Surrogate-model predictions for possibly hypothetical materials (not simulated directly):

When Zr2Si2AsS [Pm] is calculated with ML-r2SCAN+D4, the modulus of elasticity in shear is 86 GPa.
We ran ML-r2SCAN on Mg3CrSe4 [P4/mmm] and found that its enthalpy of formation is -1.24 eV atom⁻¹.
When tetragonal ZnAl₆SiP₈ [P4̄m2] (300 K) is calculated with ML-r2SCAN+rVV10, the kL (no isotope scattering) is 40 W/mK.
When a (101̄2)-oriented hexagonal LaCu₃ surface [P6₃/mmc] is calculated with ML-r2SCAN+D4, the work function is 3.20 eV.